CsAl2Br6F in Pa-3
functional: ML-r²SCAN
hole mass: 8.8 m_e

GaAl₃P₄ in P4̄3m, cubic, V_Al×, at the Al-rich extreme
functional: ML-r²SCAN
formation energy: 5.45 eV